The (201) surface of Sc3Co2Ga7 in P2/m was studied in ML-r2SCAN, where its surface energy equals 1.38 J/m2.
Within ML-r²SCAN+rVV10, the (013) face of Ba$_2$ScSb$_2$F in #19 is found to have a surface energy of 0.68 J/m2.